Machine-learning estimates, not calculations

Nb3Si2(100) [P4/mbm]/RbAgO(110) [I4/mmm] junction by surrogate r2SCAN+rVV10 (remark: this method failed a lab check: work of separation) -> work of separation 1.75 J/m²